Ag3 P1 Se4 (#121), vacancy on the Se sublattice, defect formation energy minimized over growth conditions / ML-r2SCAN+rVV10 with HSE06 band edges (remark: further charges may be stable) / defect formation energy at the valence band maximum (q = +2): 1.11 eV
Mg2GaAsP4 (I-4), P vacancy, in the growth that favours it most / ML-r2SCAN with HSE06 band edges (remark: further charges may be stable) / defect formation energy at the valence band maximum (q = +2): 1.57 eV
Pb5Ta4O15 (P-3m1), interstitial O, in the growth that favours it most / ML-r2SCAN with HSE06 band edges (remark: further charges may be stable) / defect formation energy at the valence band maximum (q = +2): 0.85 eV
ordered Al0.125In0.875P (#15), In-on-P antisite, defect formation energy minimized over growth conditions / ML-r2SCAN+rVV10 with HSE06 band edges (remark: further charges may be stable) / defect formation energy at the valence band maximum (q = +2): 1.35 eV
Ag2ZnGeS4 (I-4), O on S's site, in the growth that favours it most / ML-r2SCAN with HSE06 band edges (remark: further charges may be stable) / defect formation energy at the valence band maximum (q = +2): 1.33 eV
ordered Al0.5Ga0.5P (#122), vacancy on the Ga sublattice, defect formation energy minimized over growth conditions / ML-r2SCAN with HSE06 band edges (remark: further charges may be stable) / defect formation energy at the valence band maximum (q = +2): 2.25 eV
Cd4SeS3 (Pmn21), S on Se's site, in the growth that favours it most / ML-r2SCAN+rVV10 with HSE06 band edges (remark: further charges may be stable) / defect formation energy at the valence band maximum (q = +2): 0.86 eV
tungstic oxide (#164), W-on-O antisite, defect formation energy minimized over growth conditions / ML-r2SCAN with HSE06 band edges (remark: further charges may be stable) / defect formation energy at the valence band maximum (q = +2): -2.24 eV
Ga1 Li1 O8 W2 (#13), Tb replacing Li, defect formation energy minimized over growth conditions / ML-r2SCAN with HSE06 band edges (remark: further charges may be stable) / defect formation energy at the valence band maximum (q = +2): -5.78 eV
low-temperature 4H-strontium manganese trioxide, vacancy on the Sr sublattice, defect formation energy minimized over growth conditions / ML-r2SCAN with HSE06 band edges (remark: further charges may be stable) / defect formation energy at the valence band maximum (q = +2): 2.80 eV
ordered Ga0.5In0.5P (#160), interstitial P, defect formation energy minimized over growth conditions / ML-r2SCAN with HSE06 band edges (remark: further charges may be stable) / defect formation energy at the valence band maximum (q = +2): 2.46 eV
indium(III) arsenate (#14), interstitial As, defect formation energy minimized over growth conditions / ML-r2SCAN with HSE06 band edges (remark: further charges may be stable) / defect formation energy at the valence band maximum (q = +2): -1.44 eV
Ag2TlGaS4 (I-4), Tl on Ag's site, in the growth that favours it most / ML-r2SCAN with HSE06 band edges (remark: further charges may be stable) / defect formation energy at the valence band maximum (q = +2): -0.84 eV
K1 Nd1 O8 S2 (#12), Nd-on-K antisite, defect formation energy minimized over growth conditions / ML-r2SCAN with HSE06 band edges (remark: further charges may be stable) / defect formation energy at the valence band maximum (q = +2): -4.91 eV
wurtz-stannite Cu2MgSiSe4, Cr replacing Cu, defect formation energy minimized over growth conditions / ML-r2SCAN with HSE06 band edges (remark: further charges may be stable) / defect formation energy at the valence band maximum (q = +2): 1.28 eV
Bi1 Cs1 Ge1 S4 (#4), Al replacing Ge, defect formation energy minimized over growth conditions / ML-r2SCAN+rVV10 with HSE06 band edges (remark: further charges may be stable) / defect formation energy at the valence band maximum (q = +2): 0.28 eV